Rough figures, taken from calculations and perturbed at random

1. monoclinic HfO2, N at an O site next to a Sn atom occupying a Hf site: approximate HSE06 (remark: the host may rearrange around N_O–Sn_Hf(+5); N_O(+5) may not be converged) binding energy (positive if they attract) (N_O(+5) + Sn_Hf(0) → N_O–Sn_Hf(+5)) -0.03 eV
2. 4H-SiC (space group P63mc), complex of a single Mg atom replacing Si and a single O interstitial at nearest-neighbour separation: approximate HSE06 binding energy associated with Mg_Si(-2) + O_i(0) → Mg_Si–O_i(-2) 0.47 eV
3. c-Si, one N atom in an interstitial position with Ge occupying one Si site as its nearest neighbour: approximate HSE06 binding energy at E_F = the valence band's top 0.19 eV